Surrogate-model predictions

{"formula": "Si (elemental silicon)", "case": "substitutional As impurity neighboring a substitutional B impurity", "xc": "ML-HSE06", "binding energy of the complex (positive if bound) for Fermi energy at the conduction band edge [eV]": 0.37}